Ti on In2AsP(001) by ML-DFT (r2SCAN) => specific interfacial energy -1.40 J/m²
tetragonal WO$_3$(001) on a hexagonal BeO(11-20) substrate by ML-r2SCAN+rVV10 with HSE06 band edges => band offset VBM(WO$_3$) − VBM(BeO) -0.81 eV